# A fitted model's guesses for possibly hypothetical materials (not first-principles results)

Within ML-DFT-r2SCAN, amorphous Al78Sr22 (remark: a learned potential made the glass) is found to have a formation energy per atom of -0.08 eV/atom.

Within ML-r²SCAN+rVV10, non-crystalline N₇₂H₂₈ (mass density 1.679 g cm⁻³) (remark: a learned potential made the glass) is found to have a formation energy per atom of -0.07 eV/atom.

amorphous Si–Sr–Y–O (27.1 at.% Si, 5.7 at.% Sr, 2.9 at.% Y and 64.3 at.% O) was studied in ML-r²SCAN+rVV10 (remark: a learned potential made the glass), where its formation energy per atom equals -3.12 eV/atom.

non-crystalline Ga₁₃Ge₁₅Te₂₀S₅₂ (at.%) was studied in ML-r²SCAN+rVV10 (remark: a learned potential made the glass), where its formation energy per atom equals -0.30 eV/atom.

Within ML-DFT-r2SCAN, a-Fe₆₀Co₂₅B₁₅ (at.%) (remark: a learned potential made the glass) is found to have a formation energy per atom of 0.04 eV/atom.

Within ML-r²SCAN+rVV10, non-crystalline SnO₂–TeO₂ (60 mol% SnO₂, 40 mol% TeO₂) (remark: a learned potential made the glass) is found to have a formation energy per atom of -1.51 eV/atom.

Within ML-r²SCAN+rVV10, non-crystalline As₂₇Sb₃₆Se₃₇ (at.%) (remark: a learned potential made the glass) is found to have a formation energy per atom of -0.04 eV/atom.

non-crystalline (La₂O₃)₀.₄(Ga₂O₃)₀.₃(In₂O₃)₀.₁₁₈(ZnO)₀.₁₈₂ was studied in ML-r²SCAN+rVV10 (remark: a learned potential made the glass), where its formation energy per atom equals -2.73 eV/atom.

amorphous Ni57Bi38Ge5 oxide was studied in ML-r²SCAN+rVV10 (remark: a learned potential made the glass), where its formation energy per atom equals -1.37 eV/atom.

Within ML-r²SCAN+rVV10, non-crystalline (TiO₂)₀.₇₂₆(Nb₂O₅)₀.₁₉(MgO)₀.₀₈₃ (remark: a learned potential made the glass) is found to have a formation energy per atom of -3.12 eV/atom.

amorphous B47Y28Co25 oxide was studied in ML-r²SCAN+rVV10 (remark: a learned potential made the glass), where its formation energy per atom equals -2.80 eV/atom.

Within ML-r²SCAN+rVV10, amorphous Ge5As9Se81Te5 (remark: a learned potential made the glass) is found to have a formation energy per atom of 0.03 eV/atom.